Estimates, from a fitted model

Columns: ML-estimated bulk modulus [GPa]; ML-estimated hardness [GPa]; ML-estimated thermal conductivity [W m⁻¹ K⁻¹]; ML-estimated elastic modulus [GPa]
Ni6Ge2.4P0.6 is 180 5.4 14.9 151
Ti-Cr compound Ti4Cr is 110 3.5 12.3 110
barium sodium oxide (BaNa2O2) (No. 72) is 57 2.5 2.99 82
indium tellurate (In2TeO6) is 180 7.7 19.3 201
magnesium calcium titanium oxide (Mg0.2Ca0.8TiO3) is 180 9 3.09 259
Y2Mn2V2Zn3O15 is 120 7.2 2.00 124
KCaMg2F7 is 69 2.7 2.63 94
manganese lead fluoride (MnPbF6) (No. 148) is 40 2.1 1.17 49.9
Co4O9V2 is 130 7.1 3.29 132
scandium erbium oxide (ScErO3) is 180 9 2.78 230
erbium ruthenium germanide (ErRu2Ge2) is 140 4.8 18.7 154
titanium copper tungsten sulfide (Ti3Cu2WS10) is 59 2.7 1.67 72
Li5FeTeO7 is 100 4.9 2.82 151
Ca0.47Ni1.53GeO4 is 160 9 3.77 183
Al2ZnF8 is 75 5.1 5.1 120
SrEr2Si3O10 is 120 8.0 2.11 145